Surrogate-model predictions

| Compound | Functional | Remark | Result |
|---|---|---|---|
| LiGa(111) deposited on TaNi2(001) | ML-r²SCAN+rVV10 | - | work per unit area to separate the interface into two free surfaces 2.7 J m-2 |
| WN(0001) deposited on LuPd(111) | ML-r²SCAN+rVV10 | - | work per unit area to separate the interface into two free surfaces 5.1 J m-2 |
| Sr2Ta2O7(010) deposited on MgSiAs2(001) | ML-r²SCAN+rVV10 | - | work per unit area to separate the interface into two free surfaces 0.6 J m-2 |
| NbIr3(110) deposited on ZnO(11-20) | ML-r²SCAN+rVV10 | this method failed a lab check: work of separation | work per unit area to separate the interface into two free surfaces 3 J m-2 |
| ScTe(10-11) deposited on YMg(100) | ML-r²SCAN+rVV10 | - | work per unit area to separate the interface into two free surfaces 1.7 J m-2 |
| Au(111) deposited on BaS3(101) | ML-r²SCAN+rVV10 | this method failed a lab check: work of separation | work per unit area to separate the interface into two free surfaces 0.9 J m-2 |
| Ca(111) on AlPO4(10−12) (berlinite structure) | ML-r²SCAN+rVV10 | this method failed a lab check: a work of adhesion's change between two substrates | reversible work per unit area to separate the interface into two free surfaces 1.7 J m-2 |
| Nb5Se4(100) deposited on Cr2AlC(0001) | ML-r²SCAN+rVV10 | - | work per unit area to separate the interface into two free surfaces 2.1 J m-2 |
| P-6m2 LiPd(10-11) on Pm-3m TbMg(111) | ML-r²SCAN+rVV10 | - | work per unit area to separate the interface into two free surfaces 2.3 J m-2 |
| LaPt2(110) deposited on ThTe(110) | ML-r²SCAN+rVV10 | - | work per unit area to separate the interface into two free surfaces 2.7 J m-2 |
| B-terminated Ta2B(001) (CuAl2 type) with a Sc(0001) overlayer | ML-r²SCAN+rVV10 | this method has passed no lab check, and failed one on pairs that react | reversible work per unit area to separate the interface into two free surfaces 3.9 J m-2 |
| MnPd(001) deposited on NbIr3(111) | ML-r²SCAN+rVV10 | - | work per unit area to separate the interface into two free surfaces 4.5 J m-2 |
| Nb3S4(10-10) deposited on Ir(100) | ML-r²SCAN+rVV10 | - | work per unit area to separate the interface into two free surfaces 3 J m-2 |
| Fm-3m PtSn2(110) on Fm-3m MgO(100) | ML-r²SCAN+rVV10 | this method failed a lab check: work of separation | work per unit area to separate the interface into two free surfaces 0.4 J m-2 |
| Fm-3m Pt(110) on P63/mmc PdTe(10-10) | ML-r²SCAN+rVV10 | - | work per unit area to separate the interface into two free surfaces 2.4 J m-2 |
| Cu2CdSiTe4(103) deposited on MgO2H2(0001) | ML-r²SCAN+rVV10 | - | work per unit area to separate the interface into two free surfaces 0.2 J m-2 |
| Cu2SnTe3(101) deposited on Cu2MgSiS4(010) | ML-r²SCAN+rVV10 | this method failed a lab check: work of separation | work per unit area to separate the interface into two free surfaces 0.6 J m-2 |
| Pmmn Cu3Ge(100) on P63/mmc AgCoO2(10-10) | ML-r²SCAN+rVV10 | this method failed a lab check: work of separation | work per unit area to separate the interface into two free surfaces 1.2 J m-2 |
| GeSb2Te4(0001) deposited on TlCl(110) | ML-r²SCAN+rVV10 | - | work per unit area to separate the interface into two free surfaces 0.3 J m-2 |
| V3Sn(110) deposited on LiZn(110) | ML-r²SCAN+rVV10 | - | work per unit area to separate the interface into two free surfaces 2.9 J m-2 |
| MgAu(111) deposited on CuAlSe2(110) | ML-r²SCAN+rVV10 | this method failed a lab check: work of separation | work per unit area to separate the interface into two free surfaces 1 J m-2 |
| BaMoO3(100) deposited on PdTe2(0001) | ML-r²SCAN+rVV10 | - | work per unit area to separate the interface into two free surfaces 1 J m-2 |
| CuAu(001) deposited on GaP(100) | ML-r²SCAN+rVV10 | this method failed a lab check: work of separation | work per unit area to separate the interface into two free surfaces 2.5 J m-2 |
| R-3 ZnPtF6(01-12) on Pm-3m KTaO3(110) | ML-r²SCAN+rVV10 | - | work per unit area to separate the interface into two free surfaces 1.5 J m-2 |
| AlTi4N3(0001) deposited on monoclinic HfZrO4(001) [ferroelectric hafnia (100)] | ML-r²SCAN+rVV10 | this method failed a lab check: work of separation | work per unit area to separate the interface into two free surfaces 3.3 J m-2 |
| SrNb4O6(001) deposited on As2Se3(010) | ML-r²SCAN+rVV10 | this method failed a lab check: work of separation | work per unit area to separate the interface into two free surfaces 0.9 J m-2 |
| Ho(0001) deposited on SrAl4O7(100) | ML-r²SCAN+rVV10 | this method failed a lab check: work of separation | work per unit area to separate the interface into two free surfaces 1.7 J m-2 |
| PbS(100) deposited on CuCrO2(01-12) | ML-r²SCAN+rVV10 | - | work per unit area to separate the interface into two free surfaces 0.7 J m-2 |
| F-43m ScPtSb(110) on Pm-3m KHgF3(110) | ML-r²SCAN+rVV10 | - | work per unit area to separate the interface into two free surfaces 2.7 J m-2 |
| Pt(100) deposited on MgCl2(0001) | ML-r²SCAN+rVV10 | this method failed a lab check: work of separation | work per unit area to separate the interface into two free surfaces 0.3 J m-2 |
| Nb3Se4(11-20) deposited on PtSi(100) | ML-r²SCAN+rVV10 | - | work per unit area to separate the interface into two free surfaces 1.4 J m-2 |
| CuAl2(211) deposited on AlInP2(112) [zincblende (110)] | ML-r²SCAN+rVV10 | this method failed a lab check: work of separation | work per unit area to separate the interface into two free surfaces 1.3 J m-2 |